Source of all values: a machine-learned model estimating the named method's output, not calculations or measurements. Some random noise has been added.

Estimated HSE06 hybrid DFT | C on the As site next to N on the As site (C_As–N_As) in cubic boron monoarsenide (F-43m) | binding energy for neutral defects (positive if bound) | about 0.5 eV
In the estimated HSE06 hybrid DFT description of the Ag interstitial adjacent to the Ta interstitial in gallium phosphide, the binding energy Eb (neutral pair from neutral constituents, positive = bound) is 0.7 eV.
Density functional theory with estimated HSE06 hybrid DFT puts the binding energy (positive if they attract) (between neutral defects) for interstitial fluorine complexed with a copper substitutional on zinc in zinc blende ZnS (F-43m) at 0.6 eV.
In the estimated HSE06 hybrid DFT description of the nearest-neighbour configuration of the Cl-on-S substitution and an extra Ti atom on the monolayer in 1L-MoS$_{2}$, the pair stabilization energy (energy saved by combining two neutral defects into a neutral complex) is 3.12 eV.
The binding energy (positive if they attract) (between neutral defects) obtained with estimated HSE06 hybrid DFT for Sb on S's site next to Ta on Zn's site in zinc-blende ZnS (F-43m) is 3.16 eV.
